Estimated by a model fitted to DFT

crystal; functional; remark; work of separation [J m⁻²]
C2/m As2Te3(001) on Pnma YCuS2(101); surrogate r2SCAN+rVV10; -; 0.59
orthorhombic tantalum monoboride (111) on a tetragonal silver indium selenide (110) substrate; surrogate r2SCAN+rVV10; this method failed a lab check: work of separation; 1.68